Machine-learning estimates, not calculations

Formula; Method; Remark; Work of separation [J m⁻²]
Mg2NF (101) covered by Hf (0001); surrogate r2SCAN+rVV10; this method failed a lab check: work of separation; 1.67
KInTe2 (110) covered by Cu3Sn (001); surrogate r2SCAN+rVV10; this method failed a lab check: work of separation; 0.85
Nb (110)/PdSi (011); surrogate r2SCAN+rVV10; this method has passed no lab check, and failed one on pairs that react; 3.57
ScPdSb (100) covered by Te2SO7 (010); surrogate r2SCAN+rVV10; -; 0.71
BiPO4 (10-10) covered by SnO2 (110); surrogate r2SCAN+rVV10; -; 1.29
Be (0001)/V-terminated V2AlC (0001); surrogate r2SCAN+rVV10; this method has passed no lab check, and failed one on pairs that react; 4.66
TaAs2 (20-1) covered by Cr (110); surrogate r2SCAN+rVV10; -; 3.37
Nb5Se4 (100) covered by Ag (110); surrogate r2SCAN+rVV10; -; 0.78
Mg (10-11) covered by FeAl3Si2 (001); surrogate r2SCAN+rVV10; -; 1.9
SrSn (010) covered by Ti2O (0001); surrogate r2SCAN+rVV10; -; 1.54
NdPt2 (100) covered by Al (100); surrogate r2SCAN+rVV10; -; 3.59
NbSb2 (20-1) covered by hexagonal C (0001); surrogate r2SCAN+rVV10; -; 0.38
Sr2ZnN2 (001) covered by Pb (100); surrogate r2SCAN+rVV10; this method failed a lab check: work of separation; 0.68
ZrSi2 (021) covered by Zr2Si (211); surrogate r2SCAN+rVV10; -; 3.08
Ba2NF (10-14) covered by MoN (10-10); surrogate r2SCAN+rVV10; this method failed a lab check: work of separation; 1.98
Ba4Ta2O9 (0001) covered by MoGe2 (001); surrogate r2SCAN+rVV10; this method failed a lab check: work of separation; 0.74
Na2Se (110) covered by Hf2Si (211); surrogate r2SCAN+rVV10; this method failed a lab check: work of separation; 1.11
ScNi2 (110) covered by Nb5Si3 (100); surrogate r2SCAN+rVV10; -; 4.32
P4/mmm MnPd(001) on Pnma PtSi(011); surrogate r2SCAN+rVV10; -; 3.19
P4/mbm Hf3Si2(110) on P63mc AlN(11-20); surrogate r2SCAN+rVV10; this method failed a lab check: work of separation; 2.65
hexagonal BN (0001) covered by PaIr3 (111); surrogate r2SCAN+rVV10; this method failed a lab check: work of separation; 0.55
Ti5Al2C3 (0001) covered by Pd3B (001); surrogate r2SCAN+rVV10; -; 4.36
FeP2 (010) covered by tetragonal HfO2 (100); surrogate r2SCAN+rVV10; -; 1.57
TaAs (001) covered by Ni3S2 (10-11); surrogate r2SCAN+rVV10; -; 3.48